Estimates from a network trained on simulations for possibly hypothetical materials (not simulated directly):

When AlNb14Ti (P4/mmm) is calculated with ML-r²SCAN, the plasma energy is 5.27 eV.
When WNiSc2 (Fm-3m) is calculated with ML-r²SCAN, the r2SCAN plasma frequency is 4.73 eV.
We ran ML-r²SCAN on CoGa3V4 (P2/m) and found that its plasma energy is 2.69 eV.
When Y10Ge3Se7 (C2/m) is calculated with ML-r²SCAN, the plasma energy is 3.74 eV.
We ran ML-r2SCAN, from the Fermi surface on AgEu3 (Im-3m) and found that its ⟨ω_p⟩ is 2.15 eV.
When CuCa5 (Pmma) is calculated with ML-r²SCAN, the plasma energy is 2.93 eV.
When In3Zn2Sc3 (P-62m) is calculated with ML-r²SCAN, the plasma energy is 3.77 eV.
When ordered In0.6Ga0.4 (R-3m) is calculated with ML-r²SCAN, the plasma energy is 9.14 eV.
When Ag4Al14Mg2LuLaCa2 (P4mm) is calculated with ML-r²SCAN, the plasma energy is 4.00 eV.
When Sn3Bi4AsIrAu6 (I-4m2) is calculated with ML-r2SCAN+rVV10, the plasma energy is 4.54 eV.
We ran ML-r²SCAN on Ag9Zn4Al3Ca4 (I41/a) and found that its plasma energy is 3.87 eV.
We ran ML-r²SCAN on La3Al2Ge4Pd3 (I4mm) and found that its plasma energy is 3.51 eV.
We ran ML-r²SCAN on Pd6Sr2SbTe (P4mm) and found that its plasma energy is 3.28 eV.
We ran ML-r²SCAN on SnNb5ZrH12 (P4mm) and found that its plasma energy is 3.27 eV.
When Zn3Fe (Pmmn) is calculated with ML-r²SCAN, the plasma energy is 4.00 eV.
We ran ML-r2SCAN+rVV10 on Ca12Co5Pt (C2/m) and found that its plasma energy is 1.96 eV.
We ran ML-r²SCAN on Pd2SnSi (P21/m) and found that its plasma energy is 5.44 eV.
When KTi3SnSb2 (P-3m1) is calculated with ML-r2SCAN+rVV10, the plasma energy is 1.82 eV.
When AlSrBa (C2/m) is calculated with ML-r2SCAN+rVV10, the plasma energy is 2.10 eV.
When Zn3Fe8GePd24 (R3) is calculated with ML-r²SCAN, the plasma energy is 3.45 eV.
When Cu2La6Br (P21/c) is calculated with ML-r²SCAN, the plasma energy is 1.51 eV.
We ran ML-r²SCAN on PtGaInAl (P63/mmc) and found that its plasma energy is 5.75 eV.
We ran ML-r²SCAN on InAu5Pt6 (Immm) and found that its plasma energy is 5.87 eV.
When Pt4Ce3 (R-3) is calculated with ML-r²SCAN, the plasma energy is 1.90 eV.